ML estimates:

[ML-DFT (r2SCAN)] Y5V2Ni2Se12 [P4/mmm]: electron spin polarisation at εF = 79 %
[ML-DFT (r2SCAN)] Co3RhPd [Cmcm]: energy advantage of parallel spin alignment over the best alternative arrangement = 59 meV per magnetic atom
[ML-DFT (r2SCAN)] Sr4Hf3TiO12 [P-1]: elastic tensor component C12 = 107 GPa
[ML-DFT (r2SCAN)] monoclinic Na3Li6Ag2Cl11 [P21/m]: electron density-of-states effective mass = 0.5 m_e